Machine-learning estimates, not calculations

At the ML-estimated HSE06 hybrid DFT level, Ga hopping between interstitial positions in bixbyite indium oxide [Ia$\bar{3}$] (+1 charge state) shows a migration barrier of 0.9 eV.

At the ML-estimated HSE06 hybrid DFT level, Ca hopping between interstitial positions in rutile germanium dioxide [P4$_{2}$/mnm] (+2 charge state) shows a migration barrier of 0.39 eV.

According to surrogate HSE06 hybrid DFT, N hopping between interstitial positions in θ-alumina [C2/m] (+1 charge state) has a migration barrier of 1.47 eV.

At the estimated r2SCAN meta-GGA level, Re migration by the interstitial mechanism in SiC [F-43m] (3C, charge +3) shows a migration barrier of 2.49 eV.

At the ML-predicted r2SCAN meta-GGA level, Co hopping between interstitial positions in tetragonal zirconia [P4$_{2}$/nmc] (+2 charge state) shows a migration barrier of 2.22 eV.

At the estimated r2SCAN meta-GGA level, Bi migration by the vacancy mechanism in C [Fd-3m] (diamond-cubic, on C's site, paired with a vacancy of C, charge +1) shows a migration barrier of 11.09 eV.

At the estimated r2SCAN meta-GGA level, As migration by the interstitial mechanism in ZnTe [F-43m] (zinc-blende, charge +1) shows a migration barrier of 0.49 eV.